Predictions of a model fitted to DFT for real and hypothetical materials (not first-principles results):

Crystal	Space group	Theory	Interband ε<sub>2</sub> at 0.75 eV
NiRu<sub>2</sub>Si<sub>2</sub>	P4/mbm	ML-DFT (r2SCAN)	42
La<sub>2</sub>Ir<sub>2</sub>Pd	Immm	ML-DFT (r2SCAN)	35
Ba5Al2SiGe4Rh	Amm2	ML-DFT (r2SCAN)	16
IrCaSn<sub>4</sub>	P4/mmm	ML-DFT (r2SCAN)	40
IrPtGe<sub>2</sub>	P4/mmm	ML-DFT (r2SCAN)	12
LaYCu<sub>3</sub>	Cmcm	ML-DFT (r2SCAN)	63
SrAlRh	Pnma	ML-DFT (r2SCAN)	41
Y<sub>7</sub>MgZn<sub>3</sub>Rh<sub>14</sub>Au<sub>11</sub>	Pm	ML-DFT (r2SCAN)	46
Ir<sub>2</sub>CoRh	P4/mmm	ML-DFT (r2SCAN)	123
Ba<sub>2</sub>Sc<sub>2</sub>Ge<sub>2</sub>O	I4/mmm	ML-DFT (r2SCAN)	15
Ba<sub>15</sub>Sr<sub>4</sub>Ca<sub>6</sub>Zn<sub>13</sub>	I4/mcm	ML-DFT (r2SCAN)	44
Ni<sub>2</sub>Ti<sub>5</sub>Zn<sub>2</sub>	P2<sub>1</sub>	ML-DFT (r2SCAN)	57